compound	space group	case	functional	heat capacity weighted anharmonic linewidth percent of frequency
Tb2SiO5	Pnma	at 300 K	ML-DFT-r2SCAN	1.77
BaMgGe2O6	C2/c	at 300 K	ML-DFT-r2SCAN	2.00
La2CoWO6	P21/c	at 300 K	ML-r2SCAN+U	2.81
SrSnS3	Pbam	at 300 K	ML-DFT-r2SCAN	2.45
CdCa3Si4O12	Pm	at 300 K	ML-DFT-r2SCAN	3.51
MgRuO4	P2/c	at 300 K	ML-DFT-r2SCAN	1.65
Lu4Sc4Al2Cr2O21	P21/c	at 300 K	ML-r2SCAN+U	2.97
RbCrGeSe2S2	R3	at 300 K	ML-DFT-r2SCAN	1.78
Cs2UTeO7	Ama2	at 300 K	ML-DFT-r2SCAN	3.41
Ag3TaTe3O	P1	at 300 K	ML-r2SCAN+rVV10	4.77
NiPtFeF6	P42nm	at 300 K	ML-r2SCAN+U	2.73
Al2TlCr2InFe2O12	R3	at 300 K	ML-r2SCAN+U	1.66